Surrogate-model predictions

formula; functional; remark; work of separation [J m⁻²]
Fm-3m Al(100) on P63/mmc PdTe(10-11); estimated r²SCAN+rVV10; -; 1.98
film of Ga(010) on CeO2(111); estimated r²SCAN+rVV10; this method failed a lab check: a work of adhesion's change between two substrates; 1.62
Sb(0001) on NbN(110) (rock salt structure); estimated r²SCAN+rVV10; this method has passed no lab check, and failed one on pairs that react; 1.35
Pbam Y4C5(010) on P-6m2 WN(0001); estimated r²SCAN+rVV10; -; 4.03
L12 Ni3Si(110) deposited on rhombohedral CuRhO2(11-20); estimated r²SCAN+rVV10; this method failed a lab check: work of separation; 3.03
hexagonal La(0001) deposited on antiperovskite Na3OCl(110); estimated r²SCAN+rVV10; this method failed a lab check: work of separation; 1.02
fcc Al(100) deposited on tetragonal AgAlS2(110); estimated r²SCAN+rVV10; this method failed a lab check: work of separation; 0.75
hexagonal Sc5Si3(10-10) deposited on body-centered tetragonal In(101); estimated r²SCAN+rVV10; -; 2.2
film of Ba(110) on N-ended Ta2N(−12−11); estimated r²SCAN+rVV10; this method has passed no lab check, and failed one on pairs that react; 1.75
anti-ThCr2Si2-type Gd2BiO2(001) deposited on A15 Nb3Au(100); estimated r²SCAN+rVV10; -; 3
cubic Rb2PtCl6(100) deposited on monoclinic ScNbO4(010); estimated r²SCAN+rVV10; -; 0.33
rock-salt LiI(110) deposited on tetragonal CdSnP2(101); estimated r²SCAN+rVV10; -; 0.43
fcc Co(110) deposited on CsCl-type PrCd(111); estimated r²SCAN+rVV10; -; 3.31
cubic TmMg(100) deposited on cubic ScSe(100); estimated r²SCAN+rVV10; -; 1.87
D0a TaNi3(100) deposited on orthorhombic RuB2(110); estimated r²SCAN+rVV10; -; 4.66
cubic La(100) deposited on orthorhombic PtGe(011); estimated r²SCAN+rVV10; -; 2.96
cubic ScAl3(110) deposited on orthorhombic PdSi(101); estimated r²SCAN+rVV10; -; 2.74
monoclinic HfTe3(001) deposited on hexagonal Ti(0001); estimated r²SCAN+rVV10; -; 2.22
orthorhombic CsS(101) deposited on monoclinic Cu2SiS3(010); estimated r²SCAN+rVV10; -; 0.48
bcc W(100) deposited on hexagonal YB2(11-20); estimated r²SCAN+rVV10; -; 4.31
Heusler Co2MnSn(110) deposited on orthorhombic NaAlF4(010); estimated r²SCAN+rVV10; this method failed a lab check: work of separation; 0.31
hexagonal Ho(10-11) deposited on TaN(11-20) (P-62m); estimated r²SCAN+rVV10; -; 3.64
cubic SrS(100) deposited on hexagonal WS2(0001); estimated r²SCAN+rVV10; -; 0.32
cubic CoGa(110) deposited on rhombohedral MoS2(0001); estimated r²SCAN+rVV10; this method failed a lab check: work of separation; 0.73